A (001)-oriented surface of strontium copper fluoride Sr<sub>2</sub>CuF<sub>6</sub> in Cmce (from the bulk band edges) was studied in ML-r2SCAN meta-GGA, where its ionization potential equals 7.04 eV.